Estimates, from a fitted model

Columns: ML-estimated direct band gap [eV]; ML-estimated highest phonon frequency [cm^-1]
Al0.08Ga0.92As: 1.61, 346
C2H6Mn: 3.86, 3196
CdNaCsCl4: 5.55, 280
Sn3H18N3Bi2I9: 2.07, 2247
InNa3SbAs: 0.95, 223
EuSe3: 0.91, 235
Ba5Te2S3: 3.11, 188
MoGeSe4: 1.13, 364
Zn0.9Fe0.1S: 2.77, 342
K0.2Rb0.8GdSe2: 2.90, 185
Ta0.5Hf0.5N0.8O1.2: 2.66, 847
Ba2Nb0.94BiRu0.06O6: 2.29, 753
Tb2Ba4Te7: 1.48, 158
NbSr2BiO6: 3.34, 763
P-3m1 K2PdSi2: 1.50, 624
GeS0.2Se0.8: 1.26, 277
In0.06Sn0.94S: 1.28, 278
MgBa4H2RuO8: 1.65, 1492
Y2H4C5N5: 3.94, 3418
NbLi3Se4 (#215): 3.25, 408
Pmn21 Tl8SnSe6: 0.95, 187
ZnCu3Ti4O12: 2.28, 743
Sn6PbTe10 (#154): 0.43, 161
TlLa2AsS5: 2.36, 379